Estimates for ideal, clean interfaces

crystal & theory & remark & work of separation [J/m²] \\
\hline
film of cubic LiZn(110) on trigonal Zr$_5$Te$_6$(11$\bar{2}$0) & surrogate r2SCAN+rVV10 & - & 1.47 \\
film of monoclinic Ta$_6$S(001) on fluorite-type DyH$_2$(110) & surrogate r2SCAN+rVV10 & - & 2.53 \\
film of orthorhombic Pd$_7$Se$_4$(010) on orthorhombic perovskite BaTiO$_3$(100) & surrogate r2SCAN+rVV10 & this method failed a lab check: work of separation & 1.1 \\
Pnma NiGe(001) on R-3c LaCuO3(01-12) & surrogate r2SCAN+rVV10 & - & 3.23 \\
film of tetragonal Ga$_2$AsP(001) [zincblende (100)] on orthorhombic Bi$_2$GeO$_5$(100) & surrogate r2SCAN+rVV10 & - & 1.53 \\
film of hexagonal Yb$_3$Si$_5$(10$\bar{1}$1) on hexagonal ScB$_2$(0001) & surrogate r2SCAN+rVV10 & - & 3.16 \\
P6/mmm YCo5(0001) on P63/mmc Ho(0001) & surrogate r2SCAN+rVV10 & - & 4.03 \\
film of hexagonal TaSi$_2$(0001) on α-W(110) & surrogate r2SCAN+rVV10 & - & 5.11 \\
P-6m2 WC(10-10) on Ibam SiSe2(110) & surrogate r2SCAN+rVV10 & this method failed a lab check: work of separation & 0.35 \\
R3m Sb2TeSe2(0001) on C2/m Ca3V2O8(100) & surrogate r2SCAN+rVV10 & - & 0.32 \\
film of ζ-Fe2N-type W$_2$C(010) on cubic PdCu$_3$(111) & surrogate r2SCAN+rVV10 & - & 4.08 \\
Fm-3m DyH2(111) on P4/mbm Ta3B2(100) & surrogate r2SCAN+rVV10 & - & 2.73 \\
P63/mmc Ru(0001) on R-3m B(10-11) & surrogate r2SCAN+rVV10 & this method failed a lab check: work of separation & 4.35 \\
Hf3Si2(100) (P4/mbm)/Rb2PtCl6(100) (Fm-3m) & surrogate r2SCAN+rVV10 & this method failed a lab check: work of separation & 1.01 \\
film of cubic Ir(100) on cubic MnSe(100) & surrogate r2SCAN+rVV10 & this method failed a lab check: work of separation & 2.41 \\
Au(001) on Sr-ended SrHfO3(101) (orthorhombic perovskite structure) & surrogate r2SCAN+rVV10 & this method failed a lab check: a work of adhesion's change between two substrates & 0.95 \\
film of hexagonal ZrB$_2$(0001) on cubic Sr$_3$SnO(100) & surrogate r2SCAN+rVV10 & - & 2.27 \\
film of cubic Mo$_3$Ga(110) on cubic Bi$_4$Si$_3$O$_{12}$(110) & surrogate r2SCAN+rVV10 & this method failed a lab check: work of separation & 2.71 \\
film of CaF2-type NiSi$_2$(111) on α-V$_3$S(100) & surrogate r2SCAN+rVV10 & - & 2.96 \\
film of orthorhombic Si$_2$CN$_4$(100) on matlockite-type BaHBr(001) & surrogate r2SCAN+rVV10 & - & 0.59 \\
film of cubic ZnSe(111)B on rhombohedral KTbS$_2$(0001) & surrogate r2SCAN+rVV10 & - & 0.74 \\
film of orthorhombic V$_2$B$_3$(010) on tetragonal Mo$_2$N(001) & surrogate r2SCAN+rVV10 & - & 6.42 \\
film of cubic HoTe(100) on tetragonal WB(001) & surrogate r2SCAN+rVV10 & - & 2.08 \\
film of face-centered cubic Pd(110) on rhombohedral SbI$_3$(01$\bar{1}$2) & surrogate r2SCAN+rVV10 & this method failed a lab check: work of separation & 2.09 \\